Estimates, from a fitted model

Columns: ML-estimated lattice constant a [Å]; ML-estimated room-temperature thermal conductivity [W/m·K]; ML-estimated melting point [K]
Y0.04Ho0.96Bi2BrO4 (space group P4/mmm) is 3.864 1.5 1500
As3H12K3O19Zn4 (space group R3c) is 11.10 1.2 780
cubic Pd0.04B0.96As (space group F-43m) is 5.711 280 1800
SmSiAu (space group P-6m2) is 4.312 11 1700
rhombohedral NiCoScNbO6 (space group R3) is 5.279 3.1 1900
cubic HoMn2Pb (space group Fm-3m) is 6.47 6.0 1500
Al3Co0.59Cu1.41 (space group P-3m1) is 4.168 57 1300
cubic Tl6Ni25Se27 (space group Pm-3m) is 4.991 8.0 1100
tetragonal Zn10B8SiRh18 (space group P4/mbm) is 9.16 31 1600
trigonal La1.96Y0.04O3 (space group P-3m1) is 4.469 2.9 2400
hexagonal Sc0.36Mo0.64P2 (space group P6/mmm) is 4.374 13 1700
hexagonal V2P0.44S0.56C (space group P63/mmc) is 3.123 21 2300
rhombohedral Na4Ti2Ge3O12 (space group R-3) is 8.02 2.6 1300
cubic GdCo4P9Ge3 (space group Im-3) is 7.80 5.1 1400
Rb3LaF6 (space group Fm-3m) is 8.70 1.2 1200
LaAg0.3Au0.7Sb2 (space group P4/nmm) is 4.451 17 1400